At the ML-r²SCAN+rVV10 with HSE06 band edges level, a Te monovacancy in tetragonal In2Ga4Ag3Te6P3 (#119) (in the growth limit that most favours this defect) (remark: further charges may be stable) shows a formation energy with Fermi level at valence band top (charge +1) of 1.98 eV. At the ML-r²SCAN with HSE06 band edges level, an Y-on-vanadium antisite defect in tetragonal yttrium vanadium oxide YVO4 (#141) (in the growth limit that most favours this defect) (remark: further charges may be stable) shows a formation energy with Fermi level at valence band top (charge +1) of 2.80 eV. At the ML-r²SCAN+rVV10 with HSE06 band edges level, a substitutional Br impurity at the Se site in cubic ordered BaTe0.25Se0.75 (#215) (in the growth limit that most favours this defect) (remark: further charges may be stable) shows a formation energy with Fermi level at valence band top (charge +1) of -2.35 eV. According to ML-r²SCAN+rVV10 with HSE06 band edges, Fe on Ga's site in Ga4GeSb2Te (I-42m) (in the growth that favours it most) (remark: further charges may be stable) has a formation energy with Fermi level at valence band top (charge +1) of 2.18 eV. At the ML-r²SCAN with HSE06 band edges level, a substitutional Al impurity at the K site in monoclinic K2Ca6Si4O15 (#13) (in the growth limit that most favours this defect) (remark: further charges may be stable) shows a formation energy with Fermi level at valence band top (charge +1) of -0.33 eV. According to ML-r²SCAN with HSE06 band edges, a Sn monovacancy in tetragonal Be2SnSiAs4 (#82) (in the growth limit that most favours this defect) (remark: further charges may be stable) has a formation energy with Fermi level at valence band top (charge +1) of 2.27 eV. According to ML-r²SCAN with HSE06 band edges, a Ge monovacancy in orthorhombic Ba4Li3CdGe11N18 (#70) (in the growth limit that most favours this defect) (remark: further charges may be stable) has a formation energy with Fermi level at valence band top (charge +1) of 3.78 eV. According to ML-r²SCAN with HSE06 band edges, N on O's site in BaCaO2 (Fddd) (in the growth that favours it most) (remark: further charges may be stable) has a formation energy with Fermi level at valence band top (charge +1) of 0.17 eV. At the ML-r²SCAN with HSE06 band edges level, an In monovacancy in tetragonal intermetallic Mg9InBi2 (#123) (in the growth limit that most favours this defect) (remark: further charges may be stable) shows a formation energy with Fermi level at valence band top (charge +1) of 0.61 eV. At the ML-r²SCAN+rVV10 with HSE06 band edges level, F on Te's site in TeSe2 (R-3m) (in the growth that favours it most) (remark: further charges may be stable) shows a formation energy with Fermi level at valence band top (charge +1) of 0.51 eV. According to ML-r²SCAN with HSE06 band edges, Cl on O's site in Ga5As3O3 (Pmm2) (in the growth that favours it most) (remark: further charges may be stable) has a formation energy with Fermi level at valence band top (charge +1) of 0.02 eV. At the ML-r²SCAN with HSE06 band edges level, an interstitial H atom in tetragonal mercury gallium sulfide HgGa2S4 (#121) (in the growth limit that most favours this defect) (remark: further charges may be stable) shows a formation energy with Fermi level at valence band top (charge +1) of -0.40 eV. According to ML-r²SCAN+rVV10 with HSE06 band edges, Br on S's site in Bi2AsS2 (C2/m) (in the growth that favours it most) (remark: further charges may be stable) has a formation energy with Fermi level at valence band top (charge +1) of 0.00 eV. According to ML-r²SCAN+rVV10 with HSE06 band edges, a substitutional Br impurity at the Se site in orthorhombic Ac4Hg2Te2Se5 (#71) (in the growth limit that most favours this defect) (remark: further charges may be stable) has a formation energy with Fermi level at valence band top (charge +1) of -0.46 eV. According to ML-r²SCAN with HSE06 band edges, a Cu-on-Al antisite defect in tetragonal silver copper aluminum sulfide AgCuAl2S4 (#121) (in the growth limit that most favours this defect) (remark: further charges may be stable) has a formation energy with Fermi level at valence band top (charge +1) of 0.59 eV. At the ML-r²SCAN+rVV10 with HSE06 band edges level, a substitutional As impurity at the S site in orthorhombic palladium vanadium sulfide Pd3V2S8 (#55) (in the growth limit that most favours this defect) (remark: further charges may be stable) shows a formation energy with Fermi level at valence band top (charge +1) of 1.14 eV. At the ML-r²SCAN with HSE06 band edges level, a substitutional Mo impurity at the Ta site in monoclinic strontium gallium tantalum oxide SrGaTaO5 (#15) (in the growth limit that most favours this defect) (remark: further charges may be stable) shows a formation energy with Fermi level at valence band top (charge +1) of -2.53 eV. According to ML-r²SCAN with HSE06 band edges, C on S's site in Ga2CS (P-4m2) (in the growth that favours it most) (remark: further charges may be stable) has a formation energy with Fermi level at valence band top (charge +1) of 3.67 eV. At the ML-r²SCAN with HSE06 band edges level, a substitutional C impurity at the O site in monoclinic ordered Zr0.5Ti0.5O2 (#13) (in the growth limit that most favours this defect) (remark: further charges may be stable) shows a formation energy with Fermi level at valence band top (charge +1) of 1.57 eV. At the ML-r²SCAN with HSE06 band edges level, a substitutional Nb impurity at the Hf site in monoclinic Ga6HfO8(PO4)2 (#5) (in the growth limit that most favours this defect) (remark: further charges may be stable) shows a formation energy with Fermi level at valence band top (charge +1) of -2.46 eV. At the ML-r²SCAN+rVV10 with HSE06 band edges level, a substitutional I impurity at the Se site in orthorhombic rubidium silver selenide RbAgSe4 (#19) (in the growth limit that most favours this defect) (remark: further charges may be stable) shows a formation energy with Fermi level at valence band top (charge +1) of 0.64 eV. According to ML-r²SCAN with HSE06 band edges, a substitutional Cl impurity at the Se site in cubic magnesium selenide MgSe (#225) (in the growth limit that most favours this defect) (remark: further charges may be stable) has a formation energy with Fermi level at valence band top (charge +1) of -1.88 eV. At the ML-r²SCAN with HSE06 band edges level, the O self-interstitial in rhombohedral NiGeO3 (#161) (in the growth limit that most favours this defect) (remark: further charges may be stable) shows a formation energy with Fermi level at valence band top (charge +1) of 3.20 eV. At the ML-r²SCAN+rVV10 with HSE06 band edges level, an interstitial Li atom in monoclinic Sr2GaSiP (#11) (in the growth limit that most favours this defect) (remark: further charges may be stable) shows a formation energy with Fermi level at valence band top (charge +1) of 0.29 eV. At the ML-r²SCAN with HSE06 band edges level, a substitutional F impurity at the Se site in monoclinic Ag2SiSe3 (#14) (in the growth limit that most favours this defect) (remark: further charges may be stable) shows a formation energy with Fermi level at valence band top (charge +1) of 0.17 eV. At the ML-r²SCAN with HSE06 band edges level, interstitial In in Na3InF6 (P21/c) (in the growth that favours it most) (remark: further charges may be stable) shows a formation energy with Fermi level at valence band top (charge +1) of -2.46 eV. According to ML-r²SCAN+rVV10 with HSE06 band edges, a substitutional In impurity at the Cd site in cubic ordered Cd0.75Zn0.25Se (#215) (in the growth limit that most favours this defect) (remark: further charges may be stable) has a formation energy with Fermi level at valence band top (charge +1) of -1.29 eV. According to ML-r²SCAN+rVV10 with HSE06 band edges, an interstitial H atom in rhombohedral bismuth indium selenide BiInSe3 (#160) (in the growth limit that most favours this defect) (remark: further charges may be stable) has a formation energy with Fermi level at valence band top (charge +1) of 0.49 eV. At the ML-r²SCAN with HSE06 band edges level, Si on Al's site in Ti3AlSn3F21 (R-3c) (in the growth that favours it most) (remark: further charges may be stable) shows a formation energy with Fermi level at valence band top (charge +1) of -1.83 eV. According to ML-r²SCAN with HSE06 band edges, the Pr self-interstitial in monoclinic praseodymium tantalum oxide PrTaO4 (#13) (in the growth limit that most favours this defect) (remark: further charges may be stable) has a formation energy with Fermi level at valence band top (charge +1) of 2.04 eV. According to ML-r²SCAN with HSE06 band edges, a substitutional W impurity at the Sb site in triclinic Bi3SbO7 (#2) (in the growth limit that most favours this defect) (remark: further charges may be stable) has a formation energy with Fermi level at valence band top (charge +1) of -1.29 eV. According to ML-r²SCAN with HSE06 band edges, the Rh self-interstitial in LuRhO3 perovskite (in the growth limit that most favours this defect) (remark: further charges may be stable) has a formation energy with Fermi level at valence band top (charge +1) of 4.49 eV.